{"formula": "tetragonal ThCo2Sn2", "sg": "I4/mmm, tetragonal", "xc": "ML-DFT-r2SCAN", "magnetisation [T]": 0.043}
{"formula": "monoclinic WMo3(PO4)4", "sg": "Pm, monoclinic", "xc": "ML-r2SCAN+U", "magnetisation [T]": 0.006}
{"formula": "trigonal Y2Al2Fe3Au9", "sg": "P3m1, trigonal", "xc": "ML-DFT-r2SCAN", "magnetisation [T]": 0.009}
{"formula": "V3Ni4SbTe20", "sg": "Cmcm", "xc": "ML-r2SCAN+rVV10", "magnetisation [T]": 0.007}
{"formula": "monoclinic Y6Hf10In2Ag3Ru9", "sg": "Pm, monoclinic", "xc": "ML-DFT-r2SCAN", "magnetisation [T]": 0.020}
{"formula": "triclinic BaBi2NiSe5", "sg": "P-1, triclinic", "xc": "ML-DFT-r2SCAN", "magnetisation [T]": 0.003}
{"formula": "orthorhombic Cr3Fe6W2Se12O12", "sg": "Cmc2_1, orthorhombic", "xc": "ML-r2SCAN+U", "magnetisation [T]": 0.001}
{"formula": "monoclinic Zr7SbNi8As8", "sg": "Pm, monoclinic", "xc": "ML-DFT-r2SCAN", "magnetisation [T]": 0.021}